- Ta3SeCl7 bilayer: ML-r2SCAN+rVV10 (remark: this method failed a lab check) work of separation 0.245 J/m²
- Ti3Pt deposited on c-BN(110): ML-r2SCAN with HSE06 band edges (remark: this method failed a lab check) electron barrier 3.23 eV
- BaY2GeN4 in Cmcm, at 300 K: ML-r2SCAN isotopically pure lattice thermal conductivity 7.5 W/(m K)
- BaYScTe4 in C2/c: ML-r2SCAN+rVV10 hole mass 0.43 m_e
- AlLaO3 in P2_1/m, (10-1) surface: ML-r2SCAN surface energy 0.89 J/m2
- TaRu deposited on AlSb(110): ML-r2SCAN interface energy 0.26 J/m²
- CsTlCl3 in P63/mmc, at 300 K: ML-r2SCAN+U+rVV10 isotopically pure lattice thermal conductivity 0.38 W/(m K)
- CuAsF5 in Cc, Cu on F's site: ML-r2SCAN+rVV10 with HSE06 band edges (remark: further charges may be stable) transition level above valence band (0/-1) 3.34 eV